Estimates for ideal, clean interfaces

Q: What does surrogate r2SCAN+rVV10 give for the cubic ZrCoBi(110)/cubic Si(110) interface?
A: The work of separation per unit area is 2.4 J/m².

Task: estimate the surrogate r2SCAN+rVV10 result for the cubic TiRu(100)/tetragonal Na₂HgO₂(001) interface (remark: this method failed a lab check: work of separation).
Answer: work of separation per unit area 4.29 J/m²